Surrogate-model predictions for materials that may not exist.

## a-AlO1.09N0.27/1L-WSe2
ML-r²SCAN with hybrid band edges results
remark: a learned potential made the glass; this method failed a lab check
ΔEc (Al1O1.09N0.27 minus WSe2): 1.2 eV

## amorphous Al0.5Hf0.5O1.27N0.32 on 4H-SiC
ML-r²SCAN with hybrid band edges results
remark: a learned potential made the glass; this method failed a lab check
ΔEc (Al0.5Hf0.5O1.27N0.32 minus 4H-SiC): 0.6 eV

## amorphous Ta0.8Lu0.2O2.3 on 4H-SiC
ML-r²SCAN with hybrid band edges results
remark: a learned potential made the glass; this method failed a lab check
ΔEc (Ta0.8Lu0.2O2.3 minus 4H-SiC): 0.4 eV

## a-Be0.9Si0.1O1.1/1L-MoS2
ML-r²SCAN with hybrid band edges results
remark: a learned potential made the glass; this method failed a lab check
ΔEc (Be0.9Si0.1O1.1 minus MoS2): 3.7 eV